Properties predicted by machine learning for real and hypothetical materials

When crystalline Ta3AuN4 on amorphous HfO2 is calculated with ML-r2SCAN meta-GGA (remark: a learned potential made the glass; this method failed a lab check), the effective work function is 4.59 eV. We ran ML-r2SCAN meta-GGA on the crystalline Si3MoN4/a-Al2O3 interface, interfacial oxygen 4.5 nm⁻² (remark: a learned potential made the glass; this method failed a lab check) and found that its effective work function is 4.71 eV. We ran ML-r2SCAN meta-GGA on the La3Cr/a-SiO2 interface (remark: a learned potential made the glass; this method failed a lab check) and found that its effective work function is 3.12 eV. When the crystalline IrNb/a-ZrO2 interface, interfacial oxygen 2 nm⁻² is calculated with ML-r2SCAN meta-GGA (remark: a learned potential made the glass; this method failed a lab check), the effective work function is 4.15 eV. We ran ML-r2SCAN meta-GGA on the crystalline V3LaN4/a-HfO2 interface, interfacial oxygen 7 nm⁻² (remark: a learned potential made the glass; this method failed a lab check) and found that its effective work function is 4.78 eV. When the crystalline HfSc/a-ZrO2 interface, interfacial oxygen 4.5 nm⁻² is calculated with ML-r2SCAN meta-GGA (remark: a learned potential made the glass; this method failed a lab check), the effective work function is 3.42 eV. We ran ML-r2SCAN meta-GGA on the crystalline HfNbC2/a-HfO2 interface, interfacial oxygen 7 nm⁻² (remark: a learned potential made the glass; this method failed a lab check) and found that its effective work function is 3.77 eV. We ran ML-r2SCAN meta-GGA on the Sc3Pt/a-ZrO2 interface (remark: a learned potential made the glass; this method failed a lab check) and found that its effective work function is 3.58 eV.